# Approximate values from a learned model for materials that may not exist (not simulated directly)

Task: estimate the ML-r²SCAN result for PuCu4Ni (Cmmm).
Answer: magnetization M 0.001 Bohr magnetons per atom

Q: What does ML-r²SCAN+rVV10 give for bismuth-silicon-selenium glass (14 at.% Bi, 41 at.% Si and 45 at.% Se) (remark: a learned potential made the glass)?
A: The mean coordination number is 3.0.